Machine-learning estimates, not calculations

As2Te3 (100) on top of LaCuOSe (101) by estimated r²SCAN+rVV10 -> work of separation W_sep 0.6 J m⁻²
NbSb2 (10-1) on top of WN (0001) by estimated r²SCAN+rVV10 -> work of separation W_sep 2.8 J m⁻²
TiB2 (10-11) on top of cubic CdSe (111)A by estimated r²SCAN+rVV10 (remark: this method failed a lab check: work of separation) -> work of separation W_sep 1.2 J m⁻²
WP2 (010) on top of NiTiO3 (10-11) by estimated r²SCAN+rVV10 (remark: this method failed a lab check: work of separation) -> work of separation W_sep 1.3 J m⁻²
PdSi (101) on top of AlB2-type YSi2 (11-20) by estimated r²SCAN+rVV10 -> work of separation W_sep 2 J m⁻²
AlF3 (10-14) on top of CuBr (110) by estimated r²SCAN+rVV10 -> work of separation W_sep 0.3 J m⁻²
P63/mmc Hf2S(10-12) on Cmmm Nb5B6(010) by estimated r²SCAN+rVV10 -> work of separation W_sep 4.5 J m⁻²
cubic ZrO2 (110) on top of BaMgF4 (010) by estimated r²SCAN+rVV10 -> work of separation W_sep 0.9 J m⁻²